Estimated by a model fitted to DFT

At the surrogate r2SCAN+rVV10 level, Fm-3m SrF₂(111) with a P-31m Ta₂N(11-2-1) overlayer (remark: this method failed a lab check: work of separation) shows a work per unit area to separate the interface into two free surfaces of 0.78 J m-2.

According to surrogate r2SCAN+rVV10, P6₃/mmc Ti₃SiC₂(0001) with an I4/mmm MoSi₂(101) overlayer has a work per unit area to separate the interface into two free surfaces of 4.28 J m-2.

At the surrogate r2SCAN+rVV10 level, Fd-3m CoAl₂O₄(110) with a P4₂/mnm SnO₂(100) overlayer shows a work per unit area to separate the interface into two free surfaces of 2.32 J m-2.

At the surrogate r2SCAN+rVV10 level, R-3m NaHoS₂(0001) with a R-3 CrGeTe₃(0001) overlayer shows a work per unit area to separate the interface into two free surfaces of 0.26 J m-2.

According to surrogate r2SCAN+rVV10, F-43m ScPtSb(110) with a P4₂/mnm MnF₂(110) overlayer has a work per unit area to separate the interface into two free surfaces of 1.05 J m-2.

At the surrogate r2SCAN+rVV10 level, P6/mmm YGa₂(10-11) with a P6/mmm AlB₂(0001) overlayer shows a work per unit area to separate the interface into two free surfaces of 2.22 J m-2.

According to surrogate r2SCAN+rVV10, Cmcm CrB(010) with a Cmcm Hf₃AlN(021) overlayer has a work per unit area to separate the interface into two free surfaces of 5.28 J m-2.

According to surrogate r2SCAN+rVV10, Fm-3m PtSn₂(110) with a P6/mmm FeSn(0001) overlayer has a work per unit area to separate the interface into two free surfaces of 2.14 J m-2.

According to surrogate r2SCAN+rVV10, P63/mmc Tl(10-11) on Im-3m W(110) has a work per unit area to separate the interface into two free surfaces of 2.29 J m-2.

According to surrogate r2SCAN+rVV10, CoAl(110) on a Li₂SiO₃(100) substrate (remark: this method failed a lab check: a work of adhesion's change between two substrates) has a reversible work per unit area to separate the interface into two free surfaces of 0.47 J m-2.

According to surrogate r2SCAN+rVV10, P-1 Nb2Se9(001) on P-4m2 InGaAs2(001) [zincblende (100)] has a work per unit area to separate the interface into two free surfaces of 0.54 J m-2.

According to surrogate r2SCAN+rVV10, R-3m RbLuS₂(0001) with a R-3m Pt₃Te₄(0001) overlayer (remark: this method failed a lab check: work of separation) has a work per unit area to separate the interface into two free surfaces of 0.34 J m-2.

According to surrogate r2SCAN+rVV10, P6₃/mmc YCuO₂(10-10) with a Pnma Co₂Si(100) overlayer (remark: this method failed a lab check: work of separation) has a work per unit area to separate the interface into two free surfaces of 1.73 J m-2.

At the surrogate r2SCAN+rVV10 level, Fm-3m ThO₂(111) with a P6₃/mmc Na₃Sb(0001) overlayer shows a work per unit area to separate the interface into two free surfaces of 0.35 J m-2.

According to surrogate r2SCAN+rVV10, Fm-3m Pd(111) with a Cmcm CaAg(001) overlayer has a work per unit area to separate the interface into two free surfaces of 3.17 J m-2.

At the surrogate r2SCAN+rVV10 level, I4/mmm VNi3(001) on I4/mcm Ta5Si3(110) shows a work per unit area to separate the interface into two free surfaces of 5.08 J m-2.

According to surrogate r2SCAN+rVV10, Pnma LaFeO₃(100) with a Fd-3m YIr₂(110) overlayer (remark: this method failed a lab check: work of separation) has a work per unit area to separate the interface into two free surfaces of 2.41 J m-2.

At the surrogate r2SCAN+rVV10 level, Fd-3m Si(110) with a Fm-3m Al(111) overlayer (remark: this method failed a lab check: work of separation) shows a work per unit area to separate the interface into two free surfaces of 1.85 J m-2.

According to surrogate r2SCAN+rVV10, F-43m BeTe(110) with an I-42d CdSnP₂(110) overlayer has a work per unit area to separate the interface into two free surfaces of 1.41 J m-2.

According to surrogate r2SCAN+rVV10, P6₃/mmc Mg(0001) with an I4₁/amd WB(001) overlayer has a work per unit area to separate the interface into two free surfaces of 2.52 J m-2.

At the surrogate r2SCAN+rVV10 level, P6₃/mcm Sc₅Ge₃(10-10) with a P6₃/mmc Pt₂Si₃(10-10) overlayer shows a work per unit area to separate the interface into two free surfaces of 3.03 J m-2.

At the surrogate r2SCAN+rVV10 level, I-42d CuInTe2(110) on Pnnm PtO2(010) shows a work per unit area to separate the interface into two free surfaces of 1.44 J m-2.

According to surrogate r2SCAN+rVV10, Pm-3m LaPb₃(110) with an I4/mmm TiH₂(101) overlayer has a work per unit area to separate the interface into two free surfaces of 1.16 J m-2.

At the surrogate r2SCAN+rVV10 level, Fm-3m CoSi2(110) on Cc Cu2SnS3(010) (remark: this method failed a lab check: work of separation) shows a work per unit area to separate the interface into two free surfaces of 1.99 J m-2.